Neural-network predictions for real and hypothetical materials:

crystal  symmetry  functional  predicted gap slope with log volume [eV]
In(CO3)F  P-62m  ML-r²SCAN  -5.4
Tl2CuPdF6  I4/mmm  ML-r²SCAN  2.9
Y3TiAl3Ni3O17  P-1  ML-r²SCAN+U  -1.8
Sr3CaHfO6  R-3c  ML-r²SCAN  -1.4
Mg2CaV2O8  R-3m  ML-r²SCAN  -0.7
YScC3N6  R-3c  ML-r²SCAN  -1.1
Y3MnO6  R-3  ML-r²SCAN  0.1
Fr3AlF6  Fm-3m  ML-r²SCAN  -5.7
Ba4CaEuH8Br4  P-1  ML-r²SCAN  1.5
Sr4BTaO8  Cmmm  ML-r²SCAN+U  -0.4
K2V3Sb3O16  C2/m  ML-r²SCAN  -1.8
ordered Zn0.5Mg0.5CoF4  Cmmm  ML-r²SCAN+U  0.9
V6Cr5O22  R-3c  ML-r²SCAN+U  1.4
PdCd7P16  R3c  ML-r²SCAN  0.2
C10H12O4Se  P2_1  ML-r²SCAN+rVV10  1.7
YSnO2N  Cmcm  ML-r²SCAN  -6.2
Lu2SnO4  R-3  ML-r²SCAN  4.4
Ca2Ti3O8  C2/m  ML-r²SCAN  -0.9
SrAl2P2  P3_121  ML-r²SCAN  1.2
K2MgAu4S4  Ibam  ML-r²SCAN  2.6
Sr2Sc2O5  Pmm2  ML-r²SCAN  0.1
CaAlCoS4  C2/m  ML-r²SCAN  0.4
Ca2SiF8  C2/m  ML-r²SCAN  -5.0
SrMgVO4(OH)  P212121  ML-r²SCAN  0.5
K2Sn(NH2)6  R-3  ML-r²SCAN  -2.5
CH7ClGeN2O6  Pnma  ML-r²SCAN+rVV10  -2.0
Ta4Nb2Pt3O18  Pna21  ML-r²SCAN  0.1
BiAlTe3  Ama2  ML-r²SCAN+rVV10  1.6
Sc4O7  P-1  ML-r²SCAN  -1.7
Ba2MgMoN4  Pmmn  ML-r²SCAN  -1.0
Sc2Ge2O7  P4_32_12  ML-r²SCAN  -6.2